Neural-network predictions for known or invented materials (not first-principles results):

Formula & Method & Remark & Result \\
\hline
V3B4(112) [Immm] deposited on GaPO4(10-12) [P3121], coincidence cell 2 & ML-r2SCAN+rVV10 with HSE06 band edges & this method failed a lab check & barrier height ΦBn 2.2 eV \\
Al with Cl in solid solution (900 K) & ML-r²SCAN & - & free energy of grain boundary segregation -1.4 eV \\